ML-DFT (r2SCAN) predicts that monoclinic La3Ir2C in C2/c has an ω_p of 2.5 eV.
ML-r²SCAN+rVV10, quasi-harmonic to first order predicts that tetragonal TiNi5As in P4/mmm has an α_V/3 at 300 K (r2SCAN) of 11 ppm/°C.
an ML model of a dielectric-dependent hybrid + SOC gives the KTaO3/LaAlO3 heterojunction, coherently strained to (001)-oriented NaTaO3 (remark: this method failed a lab check) a valence band offset E_v(KTaO3) − E_v(LaAlO3) of -0.2 eV.
ML-DFT (r2SCAN) predicts that neutral V_Se in rhombohedral Ta3CSe3 in R-3 (at the Se-rich extreme) has an energy of formation of 3.4 eV.
ML-HSE06 + SOC predicts that the In0.0625Ga0.9375As0.625Sb0.375/In0.375Ga0.625P0.9375Sb0.0625 heterojunction, coherently strained to (001)-oriented GaAs0.75Sb0.25 (remark: this method failed a lab check) has a valence band offset E_v(In0.0625Ga0.9375As0.625Sb0.375) − E_v(In0.375Ga0.625P0.9375Sb0.0625) of 0.6 eV.
ML-DFT (r2SCAN) gives amorphous Y67Al24Hf9 oxide (remark: a learned potential made the glass) a static k value of 17.
ML-DFT (r2SCAN) predicts that orthorhombic MgPdPtCu in Pmmm has a modulus of rigidity of 59 GPa.
ML-DFT (r2SCAN) gives monoclinic K2MgNH in P21/m an effective mass of a hole (m*_h) of 5 mₑ.
ML-DFT (r2SCAN) predicts that Y4HgAg in P4/mmm has a bulk modulus K of 56 GPa.
ML-DFT (r2SCAN) gives Pt with N in solid solution (550 K) a grain boundary segregation free energy of -0.4 eV.
an ML model of a dielectric-dependent hybrid + SOC gives the La0.5Y0.5Al0.5Sc0.5O3/PbTiO3 heterojunction, coherently strained to (001)-oriented SrZr0.5Hf0.5O3 (remark: this method failed a lab check) a conduction band offset E_c(PbTiO3) − E_c(La0.5Y0.5Al0.5Sc0.5O3) of -2.8 eV.
ML-DFT (r2SCAN) gives the (001) surface of RbCaICl2 in P-1 a VBM depth below vacuum of 6.6 eV.
an ML model of an optimally tuned hybrid with spin-orbit coupling predicts that Na3Ce2Tl3HgSe8 in Pccm has an estimated band gap of 1.2 eV.
ML-r²SCAN and HSE06 gives monoclinic K3Gd(AlH4)6 in P21/c a static dielectric constant of 7.
ML-DFT (r2SCAN) predicts that orthorhombic BaMg7Sn8Pt in Fmm2 has an estimated band gap of 0.0 eV.
ML-DFT (r2SCAN) predicts that trigonal La2O2Se in P-3m1 has a high-frequency dielectric constant of 5.2.
ML-DFT (r2SCAN) gives Zr5Al18Zn5Fe12 in P4/mmm a modulus of rigidity of 83 GPa.
ML-r²SCAN+rVV10 with HSE06 band edges gives Cl_Se in monoclinic ZnGa2Te2Se2 in C2 (in the growth limit that most favours this defect) (remark: further charges may be stable) a formation energy for E_F in the middle of the band gap of 1.0 eV.
ML-r²SCAN+U gives Pb2Ti5O12 in P21/m a bulk modulus K of 100 GPa.
ML-DFT (r2SCAN) gives orthorhombic As9Pd4N3 in Pnnm a bulk modulus K of 102 GPa.
ML-DFT (r2SCAN) gives PbAcO3 in R-3 an estimated band gap of 1.5 eV.
ML-DFT (r2SCAN) gives trigonal Na3Ge3TaSi2O14 in P321 a modulus of rigidity of 40 GPa.
ML-DFT (r2SCAN) gives monoclinic SrB2O4 in C2 a static dielectric constant of 7.
ML-r²SCAN+rVV10 gives the InGaZnO4(11-20)/Bi2MgO6(110) interface (remark: this method failed a lab check) a work of separation of 1.4 J/m2.